Machine-learning estimates, not calculations

| compound | functional | remark | interface separation energy [J/m^2] |
|---|---|---|---|
| hexagonal LaGa2 (0001)/trigonal Ni2In3 (01-11) | ML-r2SCAN+rVV10 | - | 2 |
| B2 PrMg (110)/hexagonal BN (0001) | ML-r2SCAN+rVV10 | this method failed a lab check: work of separation | 0.3 |